At the ML-r²SCAN+rVV10 level, R-3m Bi4Se3(0001) on P63/mmc Lu(0001) (remark: this method failed a lab check) shows a work of interfacial separation of 2.7 J/m^2.